Machine-learning estimates, not calculations

At the ML-HSE06 level, one Ti atom in place of a host Hf atom and substitutional W on the Hf site side by side in HfZrO4 in Pc (an ordered alloy) (remark: shallow levels aren't counted) shows a transition level above valence band (-1/-2) of 4.8 eV.

According to ML-predicted HSE06, an extra, interstitial Mn atom beside Ti on the Zr site in monoclinic ZrO2 in P21/c (remark: shallow levels aren't counted) has a +5/+4 thermodynamic level (from VBM) of 0.13 eV.

At the estimated HSE06 level, an Ag_Si substitution paired with Ca in place of one Si atom in β-Si3N4 (remark: shallow levels aren't counted) shows a transition level for 0/-1 relative to the VBM of 1.04 eV.

According to surrogate HSE06, Li at a Zn site paired with a F atom at an interstitial site in wurtzite ZnO (remark: shallow levels aren't counted) has a transition level for 0/-1 relative to the VBM of 0.95 eV.